Calculated results with some random noise added

Si2N2O [Cmc2_1, no. 36], H_i–H_i complex / approximate HSE06 hybrid DFT (remark: the host may rearrange around H_i–H_i(-2)) / pair binding energy (n-type limit, EF = Ec, energy cost of separating the pair) -0.2 eV
zircon-type ZrSiO4, Y_Zr–Al_Si complex / approximate HSE06 hybrid DFT / pair binding energy ((Al_Si-Y_Zr)^{2-} formed from Al_Si^{-} + Y_Zr^{-}, energy cost of separating the pair) -0.16 eV
bixbyite In2O3 [Ia-3], Hf on In's site next to Zr on In's site / approximate HSE06 hybrid DFT / pair binding energy (neutral defects, energy cost of separating the pair) -0.37 eV
Y3Al5O12 [Ia-3d], K migration by the interstitial mechanism, garnet, charge +1 / approximate HSE06 hybrid DFT (remark: 1 of the search's elastic bands or relaxations gave no result, which could hide a lower path) / three-dimensional migration energy 1.83 eV